formula	theory	remark	interfacial work of separation [J/m^2]
hexagonal Zr(0001)/orthorhombic GeSe(100) junction	ML-r2SCAN+rVV10	this method failed a lab check	2.6
R-3m Sr2NBr(10-11) on Im-3m Ta(110)	ML-r2SCAN+rVV10	this method failed a lab check	1.2
cubic SrTl(111)/tetragonal LaSF(001) junction	ML-r2SCAN+rVV10	this method failed a lab check	0.9
hexagonal Ta2AlC(0001)/tetragonal CuGaSe2(110) junction, lattice match 2	ML-r2SCAN+rVV10	this method failed a lab check	2.8
cubic CsCl(100)/rhombohedral TlSbTe2(10-14) junction	ML-r2SCAN+rVV10	this method failed a lab check	0.3
tetragonal Ti5Si4(001)/tetragonal K2HgO2(001) junction	ML-r2SCAN+rVV10	this method failed a lab check	2.7
monoclinic Li3TaO4(001)/orthorhombic SnS(100) junction	ML-r2SCAN+rVV10	this method failed a lab check	0.4
Im-3m Li(110) on R-3m RbErS2(10-14)	ML-r2SCAN+rVV10	this method failed a lab check	0.6
cubic BaZrO3(110)/monoclinic InTaO4(11-1) junction	ML-r2SCAN+rVV10	this method failed a lab check	1.8
Pm-3m NdCd(100) on I-42d CuInS2(110)	ML-r2SCAN+rVV10	this method failed a lab check	2.7
R3m Sb2TeSe2(0001) on R-3 CrBr3(0001)	ML-r2SCAN+rVV10	this method failed a lab check	0.2
hexagonal YSi2(10-11)/rhombohedral Ge4As2Te7(0001) junction	ML-r2SCAN+rVV10	this method failed a lab check	0.5